Machine-learning estimates for materials that may not exist (not simulated directly):

According to ML-r2SCAN, TbAl(BO3)2 (R-3) (calculated at 300 K) has a phonon thermal conductivity κph in grains of size 100 nm of 6.1 W/(m K).

According to ML-r2SCAN, Hf2Ga2TePt8Rh2 (Immm) has an ε1 at 633 nm of 4.4.

According to ML-r2SCAN, intermetallic CaYCuAu (Amm2) has a plasmonic quality factor −ε1/ε2 at 633 nm of 0.98.

At the ML-r2SCAN level, intermetallic RuPtCuGa (F-43m) shows an E_coh of 4.94 eV per atom.

At the ML-r2SCAN shifted to the HSE06 gap level, AgONH2In2 (I-42d) shows a direct optical absorption onset E_onset at 1 μm⁻¹ of 1.57 eV.

At the ML-r2SCAN level, YRh4B4 (P42/n) shows a VLT (10 nm film) of 23.4 %.

At the ML-r2SCAN level, Y2Pd3Ga4Si (P-4m2) shows a density of states at the Fermi level of 0.470 per eV per atom.

At the ML-r2SCAN level, La8Ga2Mo26PbAu (P4mm) shows a spin polarization P of the electric current of 0 %.

According to ML-r2SCAN, the yttrium molybdenum oxide Y2MoO5 (R3m) has a net spin moment of 0.001 μB/atom.

At the ML-r2SCAN level, Mg3In2RuRh3 (P-62m) shows a universal anisotropy of 0.258.

At the ML-r2SCAN level, a neutral oxygen monovacancy (V_{O}) in calcium metatantalate (P-31m) (O-rich conditions) shows a formation energy before relaxation of 6.5 eV.

According to ML-r2SCAN, intermetallic ZrTa4Nb3Mo24 (P-1) has a reflectance (λ = 550 nm) of 58.8 %.

According to ML-r2SCAN shifted to the HSE06 gap+SOC, Cs2ThI2Cl4 (P-1) has a refractive index along the c axis at 589 nm of 1.84.

According to ML-r2SCAN, Cs3Ac(AsO4)2 (P2/m) has a V/N of 20.3 Å3/atom.

According to ML-r2SCAN, intermetallic Mg4HfCu5 (Pm-3m) has a reflectance (λ = 550 nm) of 67.5 %.

According to ML-r2SCAN+U shifted to the HSE06 gap, the lithium titanium vanadium fluoride LiTiVF6 (C2/c) has an optical anisotropy Δn (589 nm) of 0.038.